Estimated by a model fitted to DFT

With ML-HSE06, we obtain for Au on C's site next to a vacancy of C in 4H-SiC [P63mc] a binding energy associated with Au_C(-1) + v_C(+2) → Au_C–v_C(+1) of 2.87 eV.
With ML-HSE06, we obtain for the Pd_Si substitutional defect next to a single As atom replacing Si in silicon a binding energy (positive if they attract) (As_Si(+1) + Pd_Si(-1) + e⁻ → As_Si–Pd_Si(-1)) of 0.89 eV.
With ML-estimated HSE06, we obtain for B replacing a Hf atom paired with W at a Hf site in baddeleyite-type HfO2 a binding energy (positive if they attract) (B_Hf(-1) + W_Hf(-1) → B_Hf–W_Hf(-2)) of 0.18 eV.
With ML-estimated HSE06, we obtain for the Li_i-Mn_i complex in C [Fd-3m] a binding energy with the Fermi level at mid-gap of 0.53 eV.
Calculations on the Fe interstitial with C at a site normally held by O as its nearest neighbour in wurtzite ZnO with ML-predicted HSE06 yield a fixed-charge binding energy for C_O(0) + Fe_i(+1) → C_O–Fe_i(+1) of 1.6 eV.
Calculations on the 1NN complex of the Li_Ga substitutional defect with the La-on-Ga substitution in β-Ga2O3 with surrogate HSE06 yield a binding energy (attraction positive) for La_Ga(0) + Li_Ga(+1) → La_Ga–Li_Ga(+1) of 1.21 eV.